A fitted model's guesses for possibly hypothetical materials (not first-principles results).

| Crystal | Symmetry | Theory | Result |
|---|---|---|---|
| CuVZn6 | P4/mmm, no. 123 | ML-DFT-r2SCAN | Drude plasma frequency 3.69 eV |
| Sc5Ag2Au | I4/mcm | ML-DFT-r2SCAN | Drude plasma frequency 2.02 eV |
| Ca2Pd3PtSi4 | C2221, no. 20 | ML-DFT-r2SCAN | Drude plasma frequency 4.57 eV |
| InMgMo4 | C2/m, no. 12 | ML-DFT-r2SCAN | Drude plasma frequency 3.43 eV |
| Bi3Pb | Pm-3n, no. 223 | ML-r2SCAN, from the Fermi surface | mean plasma frequency 5.85 eV |
| PtSr2Zn | R3m, no. 160 | ML-r2SCAN+rVV10 | Drude plasma frequency 3.59 eV |
| FePt4RuZr2 | R3m, no. 160 | ML-DFT-r2SCAN | Drude plasma frequency 2.98 eV |
| Re4TiZn3 | I4/mmm, no. 139 | ML-DFT-r2SCAN | Drude plasma frequency 4.09 eV |
| Ni2PdW | P4/mmm, no. 123 | ML-DFT-r2SCAN | Drude plasma frequency 5.57 eV |
| CuTe4Zr2 | Fd-3m, no. 227 | ML-r2SCAN+rVV10 | Drude plasma frequency 2.63 eV |
| C2Hf3Pb | P63/mmc, no. 194 | ML-DFT-r2SCAN | Drude plasma frequency 4.86 eV |
| Er2Zn3AgRh2 | R-3m | ML-DFT-r2SCAN | Drude plasma frequency 4.41 eV |